Neural-network predictions for real and hypothetical materials (not simulated directly)

[an ML model of a dielectric-dependent hybrid + SOC] PbHfO3/SrSnO3 on SrTiO3(001) (remark: this method failed a lab check): valence band lineup (PbHfO₃ measured from SrSnO₃) = 1.61 eV
[an ML model of a dielectric-dependent hybrid + SOC] β-Al₀.₂₅In₀.₅Ga₁.₂₅O₃–β-Al₁.₅In₀.₂₅Ga₀.₂₅O₃ heterointerface on a (010) β-Al₀.₅Ga₁.₅O₃ substrate (remark: this method failed a lab check): valence band lineup (β-Al₀.₂₅In₀.₅Ga₁.₂₅O₃ measured from β-Al₁.₅In₀.₂₅Ga₀.₂₅O₃) = 0.37 eV
[an ML model of a dielectric-dependent hybrid + SOC] SrHf₀.₂₅Ge₀.₇₅O₃–NaTaO₃ heterointerface on a (001) PbZr₀.₂₅Ge₀.₇₅O₃ substrate (remark: this method failed a lab check): valence band lineup (SrHf₀.₂₅Ge₀.₇₅O₃ measured from NaTaO₃) = 0.32 eV
[an ML model of a dielectric-dependent hybrid + SOC] K₀.₅Ag₀.₅NbO₃–KTaO₃ heterointerface on a (001) Sr₀.₅Pb₀.₅Hf₀.₇₅Sn₀.₂₅O₃ substrate (remark: this method failed a lab check): valence band lineup (K₀.₅Ag₀.₅NbO₃ measured from KTaO₃) = 0.35 eV
[an ML model of a dielectric-dependent hybrid + SOC] SrHfO₃–KNbO₃ heterointerface on a (001) K₀.₅Ag₀.₅Ta₀.₇₅Sb₀.₂₅O₃ substrate (remark: this method failed a lab check): valence band lineup (SrHfO₃ measured from KNbO₃) = -0.38 eV
[an ML model of a dielectric-dependent hybrid + SOC] BiYO₃–Ba₀.₅Sr₀.₅HfO₃ heterointerface on a (001) Ba₀.₅Sr₀.₅HfO₃ substrate (remark: this method failed a lab check): valence band lineup (BiYO₃ measured from Ba₀.₅Sr₀.₅HfO₃) = 1.28 eV
[an ML model of a dielectric-dependent hybrid + SOC] β-Al₀.₇₅In₀.₅Ga₀.₇₅O₃–β-Al₀.₅Ga₁.₅O₃ heterointerface on a (010) β-Al₀.₂₅Ga₁.₇₅O₃ substrate (remark: this method failed a lab check): valence band lineup (β-Al₀.₇₅In₀.₅Ga₀.₇₅O₃ measured from β-Al₀.₅Ga₁.₅O₃) = 0.00 eV
[an ML model of a dielectric-dependent hybrid + SOC] La₀.₅Y₀.₅ScO₃–KTaO₃ heterointerface on a (001) SrTiO₃ substrate (remark: this method failed a lab check): valence band lineup (La₀.₅Y₀.₅ScO₃ measured from KTaO₃) = 0.22 eV
[an ML model of a dielectric-dependent hybrid + SOC] PbZr₀.₂₅Ti₀.₇₅O₃–K₀.₅Na₀.₅NbO₃ heterointerface on a (001) BiScO₃ substrate (remark: this method failed a lab check): valence band lineup (PbZr₀.₂₅Ti₀.₇₅O₃ measured from K₀.₅Na₀.₅NbO₃) = 0.74 eV
[an ML model of a dielectric-dependent hybrid + SOC] β-AlIn0.25Ga0.75O3/β-Al0.25In0.25Ga1.5O3 on β-Al0.5Ga1.5O3(001) (remark: this method failed a lab check): valence band lineup (β-AlIn₀.₂₅Ga₀.₇₅O₃ measured from β-Al₀.₂₅In₀.₂₅Ga₁.₅O₃) = -0.15 eV
[an ML model of a dielectric-dependent hybrid + SOC] Ba₀.₅Sr₀.₅Sn₀.₂₅Ge₀.₇₅O₃–Ca₀.₅Pb₀.₅Zr₀.₅Hf₀.₅O₃ heterointerface on a (001) KNbO₃ substrate (remark: this method failed a lab check): valence band lineup (Ba₀.₅Sr₀.₅Sn₀.₂₅Ge₀.₇₅O₃ measured from Ca₀.₅Pb₀.₅Zr₀.₅Hf₀.₅O₃) = -1.05 eV
[an ML model of a dielectric-dependent hybrid + SOC] SrSnO3/NaTaO3 on BaSnO3(001) (remark: this method failed a lab check): valence band lineup (SrSnO₃ measured from NaTaO₃) = -0.53 eV
[an ML model of a dielectric-dependent hybrid + SOC] NaSbO₃–AgTa₀.₅Sb₀.₅O₃ heterointerface on a (001) AgNbO₃ substrate (remark: this method failed a lab check): valence band lineup (NaSbO₃ measured from AgTa₀.₅Sb₀.₅O₃) = -1.00 eV
[an ML model of a dielectric-dependent hybrid + SOC] PbTi₀.₂₅Ge₀.₇₅O₃–K₀.₅Ag₀.₅NbO₃ heterointerface on a (001) Ca₀.₅Pb₀.₅Zr₀.₅Ge₀.₅O₃ substrate (remark: this method failed a lab check): valence band lineup (PbTi₀.₂₅Ge₀.₇₅O₃ measured from K₀.₅Ag₀.₅NbO₃) = 0.47 eV
[an ML model of a dielectric-dependent hybrid + SOC] Sr₀.₅Pb₀.₅SnO₃–SrHfO₃ heterointerface on a (001) KTaO₃ substrate (remark: this method failed a lab check): valence band lineup (Sr₀.₅Pb₀.₅SnO₃ measured from SrHfO₃) = 0.97 eV
[an ML model of a dielectric-dependent hybrid + SOC] β-Al₀.₂₅Ga₁.₇₅O₃–β-Al₀.₅In₀.₅GaO₃ heterointerface on a (010) β-Al₀.₇₅Ga₁.₂₅O₃ substrate (remark: this method failed a lab check): valence band lineup (β-Al₀.₂₅Ga₁.₇₅O₃ measured from β-Al₀.₅In₀.₅GaO₃) = -0.24 eV
[an ML model of a dielectric-dependent hybrid + SOC] β-AlGaO₃–β-Al₀.₂₅In₀.₅Ga₁.₂₅O₃ heterointerface on a (001) β-Ga₂O₃ substrate (remark: this method failed a lab check): valence band lineup (β-AlGaO₃ measured from β-Al₀.₂₅In₀.₅Ga₁.₂₅O₃) = -0.30 eV
[an ML model of a dielectric-dependent hybrid + SOC] β-Al₁.₅Ga₀.₅O₃–β-Al₁.₂₅Ga₀.₇₅O₃ heterointerface on a (010) β-Al₀.₂₅Ga₁.₇₅O₃ substrate (remark: this method failed a lab check): valence band lineup (β-Al₁.₅Ga₀.₅O₃ measured from β-Al₁.₂₅Ga₀.₇₅O₃) = -0.07 eV
[an ML model of a dielectric-dependent hybrid + SOC] LaScO₃–SrZr₀.₂₅Sn₀.₇₅O₃ heterointerface on a (001) GdScO₃ substrate (remark: this method failed a lab check): valence band lineup (LaScO₃ measured from SrZr₀.₂₅Sn₀.₇₅O₃) = 0.74 eV
[an ML model of a dielectric-dependent hybrid + SOC] KTa₀.₅Sb₀.₅O₃–CaZr₀.₇₅Ti₀.₂₅O₃ heterointerface on a (001) KTaO₃ substrate (remark: this method failed a lab check): valence band lineup (KTa₀.₅Sb₀.₅O₃ measured from CaZr₀.₇₅Ti₀.₂₅O₃) = -0.24 eV
[an ML model of a dielectric-dependent hybrid + SOC] β-Al₀.₅In₀.₂₅Ga₁.₂₅O₃–β-Al₀.₅Ga₁.₅O₃ heterointerface on a (001) β-Al₀.₇₅In₀.₅Ga₀.₇₅O₃ substrate (remark: this method failed a lab check): valence band lineup (β-Al₀.₅In₀.₂₅Ga₁.₂₅O₃ measured from β-Al₀.₅Ga₁.₅O₃) = 0.02 eV
[an ML model of a dielectric-dependent hybrid + SOC] Y₀.₅Bi₀.₅Al₀.₂₅In₀.₇₅O₃–PbTiO₃ heterointerface on a (001) KNbO₃ substrate (remark: this method failed a lab check): valence band lineup (Y₀.₅Bi₀.₅Al₀.₂₅In₀.₇₅O₃ measured from PbTiO₃) = -0.22 eV
[an ML model of a dielectric-dependent hybrid + SOC] β-Ga₂O₃–β-Al₁.₂₅Ga₀.₇₅O₃ heterointerface on a (−201) β-Ga₂O₃ substrate (remark: this method failed a lab check): valence band lineup (β-Ga₂O₃ measured from β-Al₁.₂₅Ga₀.₇₅O₃) = 0.27 eV
[an ML model of a dielectric-dependent hybrid + SOC] β-Al₁.₂₅In₀.₂₅Ga₀.₅O₃–β-Al₀.₅In₀.₂₅Ga₁.₂₅O₃ heterointerface on a (010) β-Al₀.₇₅Ga₁.₂₅O₃ substrate (remark: this method failed a lab check): valence band lineup (β-Al₁.₂₅In₀.₂₅Ga₀.₅O₃ measured from β-Al₀.₅In₀.₂₅Ga₁.₂₅O₃) = -0.26 eV
[an ML model of a dielectric-dependent hybrid + SOC] PbZr₀.₂₅Sn₀.₇₅O₃–Sr₀.₅Pb₀.₅HfO₃ heterointerface on a (001) BaHf₀.₇₅Ti₀.₂₅O₃ substrate (remark: this method failed a lab check): valence band lineup (PbZr₀.₂₅Sn₀.₇₅O₃ measured from Sr₀.₅Pb₀.₅HfO₃) = -0.23 eV
[an ML model of a dielectric-dependent hybrid + SOC] LaAl₀.₅Lu₀.₅O₃–PbSnO₃ heterointerface on a (001) La₀.₅Y₀.₅ScO₃ substrate (remark: this method failed a lab check): valence band lineup (LaAl₀.₅Lu₀.₅O₃ measured from PbSnO₃) = -0.35 eV
[an ML model of a dielectric-dependent hybrid + SOC] KTaO₃–KTa₀.₅Sb₀.₅O₃ heterointerface on a (001) SrTiO₃ substrate (remark: this method failed a lab check): valence band lineup (KTaO₃ measured from KTa₀.₅Sb₀.₅O₃) = 0.37 eV
[an ML model of a dielectric-dependent hybrid + SOC] NaTaO3/LaAl0.25Sc0.75O3 on BaHf0.25Ti0.75O3(001) (remark: this method failed a lab check): valence band lineup (NaTaO₃ measured from LaAl₀.₂₅Sc₀.₇₅O₃) = -0.02 eV
[an ML model of a dielectric-dependent hybrid + SOC] β-AlGaO₃–β-Al₀.₂₅In₀.₂₅Ga₁.₅O₃ heterointerface on a (−201) β-AlIn₀.₂₅Ga₀.₇₅O₃ substrate (remark: this method failed a lab check): valence band lineup (β-AlGaO₃ measured from β-Al₀.₂₅In₀.₂₅Ga₁.₅O₃) = -0.33 eV
[an ML model of a dielectric-dependent hybrid + SOC] β-Al0.5In0.25Ga1.25O3/β-Al1.25In0.5Ga0.25O3 on β-Ga2O3(001) (remark: this method failed a lab check): valence band lineup (β-Al₀.₅In₀.₂₅Ga₁.₂₅O₃ measured from β-Al₁.₂₅In₀.₅Ga₀.₂₅O₃) = 0.18 eV
[an ML model of a dielectric-dependent hybrid + SOC] Sr₀.₅Ca₀.₅TiO₃–K₀.₅Ag₀.₅Nb₀.₇₅Sb₀.₂₅O₃ heterointerface on a (001) SrTiO₃ substrate (remark: this method failed a lab check): valence band lineup (Sr₀.₅Ca₀.₅TiO₃ measured from K₀.₅Ag₀.₅Nb₀.₇₅Sb₀.₂₅O₃) = -0.06 eV
[an ML model of a dielectric-dependent hybrid + SOC] β-AlIn₀.₂₅Ga₀.₇₅O₃–β-Al₁.₅In₀.₂₅Ga₀.₂₅O₃ heterointerface on a (001) β-Al₀.₂₅Ga₁.₇₅O₃ substrate (remark: this method failed a lab check): valence band lineup (β-AlIn₀.₂₅Ga₀.₇₅O₃ measured from β-Al₁.₅In₀.₂₅Ga₀.₂₅O₃) = 0.16 eV